Within ML-DFT (r2SCAN), intermetallic Mn2CoZn (P4/nmm, #129) is found to have a resistivity at 300 K of 26.5 μΩ cm. Ag3Li3P2S8 (P1, #1) was studied in ML-DFT (r2SCAN), where its shear modulus equals 14.2 GPa. Ga4GeSb2Se (I-42m, #121) was studied in ML-r2SCAN, averaged at 300 K, over all directions, where its mean hole mass equals 0.33 mₑ. Within ML-r2SCAN+rVV10, amorphous InSiZnOx (In:Si:Zn = 49:37:14) (remark: a learned potential made the glass) is found to have a formation energy of -2.24 eV/atom. amorphous AlSiLaOx (Al:Si:La = 49:40:11) was studied in ML-DFT (r2SCAN) (remark: a learned potential made the glass), where its estimated gap with tail states equals 4.26 eV. The (011) face of zinc platinum oxide (ZnPt3O4) (Cmmm, #65) was studied in ML-DFT (r2SCAN), where its surface energy equals 1.16 J/m2. Within ML-DFT (r2SCAN), intermetallic Zr2Ag2Al (P4/mbm, #127) is found to have a plasma frequency of 2.90 eV. Within ML-DFT (r2SCAN), Heusler InMnPd2 is found to have a shear modulus of 31.3 GPa. Within ML-RPBE, the (20-21) face of lithium silver germanide (LiAgGe) (P6_3/mmc, #194) is found to have an adsorption energy of CO by RPBE of -0.20 eV. Cu replacing Ca (CuCa) in calcium zirconium oxide (CaZrO3) (P4/mbm, #127) was studied in ML-r2SCAN with HSE06 band edges (remark: further charges may be stable), where its transition level above valence band (0/-1) equals 2.75 eV. Within ML-HSE06 + SOC, the interface of MgS0.8125Se0.1875 with ZnSe0.8125Te0.1875 grown on Ge(110) (remark: this method failed a lab check) is found to have a hole barrier from the first layer into the second of -1.72 eV. Ca6K2Si4O15 (P2/c, #13) was studied in ML-DFT (r2SCAN) (remark: without LO-TO splitting), where its highest zone-center phonon equals 1041 cm-1. YNiPt2Ru4 (R-3m) was studied in ML-DFT (r2SCAN), where its bulk modulus equals 218 GPa. the a-Ti0.6Nd0.4O1.8/SiGe interface was studied in ML-r2SCAN with hybrid band edges (remark: a learned potential made the glass; this method failed a lab check; 4f levels left out), where its electron barrier equals 1.24 eV. The (210) surface of Mg5CBi2 (Pnma) was studied in ML-DFT (r2SCAN), where its adsorption energy of F by r2SCAN equals -2.30 eV. TaNbTe4Au6Se4 (Pnma) was studied in ML-r2SCAN+rVV10, where its shear modulus equals 13.2 GPa.